Task: estimate the ML-r2SCAN result for ErRu3O9 (space group R-3m).
Answer: static dielectric constant ε$_0$ 37.5

Task: estimate the ML-r2SCAN result for the (154) facet of YAu (space group Cmcm).
Answer: surface energy 1.13 J/m2

Q: What does ML-r2SCAN give for the (100) surface of ZrIn2 (space group Cmmm)?
A: The vacuum work function is 4.02 eV.

Task: estimate the ML-r²SCAN+rVV10 with HSE06 band edges result for Bi(0001) on MgAl2O4(001) (spinel structure).
Answer: n-type Schottky barrier height 3.47 eV

Q: What does ML-r2SCAN give for the (011) surface of CdTi2O5 (space group Pmmn) (from the bulk band edges)?
A: The ionization potential is 6.94 eV.

Q: What does ML-r²SCAN with HSE06 band edges give for H in an interstitial position in dicalcium stannide (Ca$_2$Sn) (space group Pnma) (remark: further charges may be stable)?
A: The acceptor level (0/-) above E$_v$ is 0.03 eV.

Q: What does ML-r2SCAN give for Y$_6$Si$_8$B$_4$Ir$_9$Rh$_6$ (space group P-6m2)?
A: The formation energy from the elements is -1.02 eV atom⁻¹.

Task: estimate the ML model of a dielectric-dependent hybrid with spin–orbit coupling result for SrZrO3/YInO3 on BaGeO3(001) (remark: this method failed a lab check).
Answer: ΔE$_v$ (SrZrO$_3$ relative to YInO$_3$) -0.65 eV

Task: estimate the ML-r²SCAN+rVV10 result for I-42d ZnSnP2(101) on Pmn21 Cu2HgSiSe4(010) (remark: this method failed a lab check).
Answer: work per unit area to separate the interface into two free surfaces 0.66 J/m2

Task: estimate the ML-r2SCAN result for Ca$_2$Bi$_3$ (space group P4/mbm).
Answer: formation energy from the elements -0.67 eV atom⁻¹

Task: estimate the ML model of a learned potential result for amorphous Ge–As–Sb–Te–S (18 at.% Ge, 26 at.% As, 14 at.% Sb, 33 at.% Te and 9 at.% S).
Answer: volumetric mass density 5.14 g/cm^3

Q: What does ML-r²SCAN+rVV10 give for Ba$_6$RuSn$_2$ (space group Fm-3m)?
A: The shear modulus G is 12.8 GPa.

Q: What does ML-r²SCAN+rVV10 with HSE06 band edges give for ML ZrS$_2$ contacted by PtTe (remark: this method failed a lab check)?
A: The n-type Schottky barrier height is 0.29 eV.

Q: What does ML-r²SCAN+rVV10 give for amorphous La-Ta-O-N (cation ratio La:Ta = 80:20, N/(N+O) = 0.6) (remark: a learned potential made the glass)?
A: The E is 75 GPa.

Task: estimate the ML-RPBE result for the (10-2) facet of Ba$_3$YPd$_4$ (space group P2$_1$/m).
Answer: DFT-RPBE adsorption energy E$_{ads}$ of S -2.42 eV

Task: estimate the ML-r²SCAN with HSE06 band edges result for Dy at the Sr position in Sr$_6$ScAl(PO$_3$)$_6$ (space group R-3) (growth conditions giving the lowest defect formation energy) (remark: further charges may be stable).
Answer: formation energy with the Fermi level at midgap 1.29 eV